ML estimates for real and hypothetical materials:

PtO2 (100)/CuSbS2 (001) interface; ML-r2SCAN+rVV10 (remark: this method failed a lab check); interfacial work of separation 1.52 J/m^2
FeB (001)/Si2N2O (100) interface; ML-r2SCAN+rVV10 (remark: this method failed a lab check); interfacial work of separation 2.68 J/m^2
Immm Nb3B4(011) on Fm-3m PbS(111); ML-r2SCAN+rVV10 (remark: this method failed a lab check); interfacial work of separation 2.45 J/m^2
ScAlO3 (100)/InGaSb2 (100) [zincblende (110)] interface, coincidence cell 3; ML-r2SCAN+rVV10 (remark: this method failed a lab check); interfacial work of separation 0.55 J/m^2
LiPd (10-11)/Pd (111) interface; ML-r2SCAN+rVV10 (remark: this method failed a lab check); interfacial work of separation 3.30 J/m^2
BaO (100)/SrAl4O7 (001) interface; ML-r2SCAN+rVV10 (remark: this method failed a lab check); interfacial work of separation 1.43 J/m^2
InPS4 (100)/Sb2Se3 (100) interface; ML-r2SCAN+rVV10 (remark: this method failed a lab check); interfacial work of separation 0.23 J/m^2
P-6m2 MoP(10-10) on P-3m1 CaMg2Sb2(0001), fit 2; ML-r2SCAN+rVV10 (remark: this method failed a lab check); interfacial work of separation 0.98 J/m^2
Na (111)/monoclinic HfZrO4 (001) [ferroelectric hafnia (100)] interface; ML-r2SCAN+rVV10 (remark: this method failed a lab check); interfacial work of separation 0.78 J/m^2
GaPO4 (0001)/CuSbS2 (001) interface; ML-r2SCAN+rVV10 (remark: this method failed a lab check); interfacial work of separation 0.89 J/m^2
HfSe2 (0001)/Au (100) interface; ML-r2SCAN+rVV10 (remark: this method failed a lab check); interfacial work of separation 0.75 J/m^2
RbCl (100)/InGaP2 (100) [zincblende (110)] interface; ML-r2SCAN+rVV10 (remark: this method failed a lab check); interfacial work of separation 0.25 J/m^2